Q: What does ML-r²SCAN give for Re3Al2Si4 (Fmmm)?
A: The bulk modulus B<sub>0</sub> is 225 GPa.

Task: estimate the ML-r²SCAN result for MnRu5Pt4 (P4/mmm).
Answer: bulk modulus B<sub>0</sub> 272 GPa

Q: What does ML-r²SCAN give for the (112) surface plane of intermetallic Rh<sub>2</sub>TaPd (I4/mmm, tetragonal)?
A: The adsorption energy of CH<sub>3</sub> calculated with the r²SCAN functional is 0.13 eV.

Task: estimate the ML-r²SCAN+rVV10 result for Ga<sub>4</sub>Se<sub>3</sub>O<sub>3</sub> (P3m1, trigonal).
Answer: elastic shear modulus 27.7 GPa